Rough figures, taken from calculations and perturbed at random.

Modelling an interstitial fluorine atom at the interface of In₀.₅Al₀.₅As grown on (001)-oriented InP (1.43×10¹⁴ per cm²) with approximate r²SCAN, one finds that the site-energy difference ΔE (In₀.₅Al₀.₅As interior − InP interior) is -0.66 eV.
For the pairing energy (energy cost of separating the pair) for v_Mg²⁻ + Hᵢ⁺ -> (v_Mg–Hᵢ)⁻ of the vacancy–hydrogen complex (v_Mg–Hᵢ) in periclase (magnesium monoxide), approximate HSE06 yields about 2.5 eV.
The approximate r2SCAN+rVV10 with HSE06 band edges functional places the CBO (BaTiO₃ − Ca₃BiN) for a R3m BaTiO₃(112̄0)/Pm3̄m Ca₃BiN(110) junction at -0.87 eV.
Applied to Ge on Si's site next to interstitial Cu in diamond cubic Si (Fd-3m), approximate HSE06 gives the pairing energy (energy cost of separating the pair) for Ge_Si⁰ + Cuᵢ⁺ -> (Ge_Si–Cuᵢ)⁺ as -0.1 eV.
The approximate HSE06 prediction for the pairing energy (energy cost of separating the pair) for neutral pair from neutral constituents of the germanium–scandium complex (Ge_Zr–Sc_Zr) in monoclinic zirconium(IV) oxide (P2₁/c, monoclinic) is about -0.04 eV.
The entry for the zinc–vacancy complex (Zn_Sn–v_O) in rutile tin(IV) oxide (P4₂/mnm, tetragonal) records the approximate r²SCAN relative energy of the most stable configuration found at 4.83 Å separation (q = 0, closest pair set to zero) as 1.4 eV.
Entry for N on O's site next to a vacancy of Al in rhombohedral LaAlO3 (R-3c): approximate HSE06 metastable (+/0) charge transition level below the CBM = about 2.6 eV.
Next is 1L-SnSe₂/1L-HfSSe, where approximate r2SCAN+rVV10 with HSE06 band edges puts the CBO (SnSe₂ − HfSSe) at -0.15 eV.
With the approximate r²SCAN functional, the ΔG_seg at grain boundaries for Sn in an hcp Co matrix (T = 700 K) works out to about -0.18 eV.
The entry for the Ru Σ7(0001) twist grain boundary with O at interstitial site 1 and S substituted at the loose site records the approximate r2SCAN (VASP, on a learned potential's structure, coarse mesh) segregation energy per point defect as about -1.76 eV.
The approximate HSE06 prediction for the pairing energy (energy cost of separating the pair) for neutral pair from neutral constituents of the gallium–oxygen complex (Ga_Al–O_N) in w-aluminium nitride is about 0.01 eV.
